ordered BeTe0.5S0.5 [P3m1] was studied in ML-r2SCAN+rVV10 shifted to the HSE06 gap, where its absorption threshold for vertical transitions at α = 1 μm⁻¹ equals 3.82 eV.